A fitted model's guesses for real and hypothetical materials

trigonal Be$_3$SrMo$_2$O$_9$ (P$\bar{3}$m1) by ML-r2SCAN+U shifted to the HSE06 gap -> refractive index extrapolated to infinite wavelength 2.38
trigonal ZnMnPbF$_6$ (P$\bar{3}$1c) by ML-r2SCAN+U -> estimated ∂E$_g$/∂(ln V) 1.71 eV
filled skutterudite NdFe4P12 by ML-DFT (r2SCAN) -> reflectivity at 633 nm 46.0 %
hexagonal TiMgPt$_2$As$_2$ (P6$_3$/mmc) by ML-DFT (r2SCAN) -> lowest plasmon frequency 17.2 eV